## VFeMoIr [R-3]
ML-DFT (r2SCAN) results
elastic shear modulus: 97 GPa

## tetragonal K<sub>2</sub>BeGeSe<sub>4</sub> [I-4], T = 300 K
ML-r2SCAN+rVV10 results
isotopically pure lattice thermal conductivity: 0.91 W/m·K

## monoclinic Bi<sub>2</sub>Si<sub>2</sub>O<sub>7</sub> [C2/m], H interstitial defect (H<sub>i</sub>)
an ML model of the study of a defect (r2SCAN, against HSE06's band edges) results
remark: further charges may be stable
defect formation energy (DFE) with E<sub>F</sub> at the center of the band gap, under defect-favoring growth conditions: 0.45 eV

## Si<sub>25</sub>Ga<sub>23</sub>Te<sub>31</sub>Se<sub>21</sub> glass
ML-r2SCAN+rVV10 results
remark: a learned potential made the glass
formation energy relative to the pure elements: -0.23 eV atom⁻¹